Output of a DFT surrogate for materials that may not exist

ML-r2SCAN run on triclinic C6 Co3 Ti3 Zr14 (space group No. 2) finished: bulk modulus = 135 GPa
ML-r2SCAN with hybrid band edges run on Al₂Hf₂O₇ in contact with Ge (remark: a learned potential made the glass; this method failed a lab check) finished: conduction-edge offset (insulator relative to the semiconductor) = 2.9 eV
ML-r2SCAN+rVV10 run on Os(0001) on SrF2(111) (fluorite structure) (remark: this method failed a lab check) finished: work of separation = 0.6 J m-2
ML-r2SCAN run on ScRu9Au2 (space group F-43m), (100) surface finished: surface energy γ = 2.1 J m-2